Output of a DFT surrogate for possibly hypothetical materials (not simulated directly)

When Hf and Si on each other's sites in SiHf2 (space group P63/mmc) (charge: 0) is calculated with ML-r2SCAN, the ΔE for site exchange of a nearby atom pair is 4.51 eV. When FeV3(PO4)6 (space group R3) is calculated with ML-r2SCAN+U and HSE06, the electronic dielectric constant is 4.04. We ran ML-r2SCAN+U on Ba6Zn2MnHfS2O18 (space group Immm) and found that its ΔEf is -2.64 eV atom⁻¹. When CsAuSnS3 (cesium gold tin sulfide) (space group C2/m) is calculated with ML-HSE06, the predicted band gap Eg is 2.53 eV.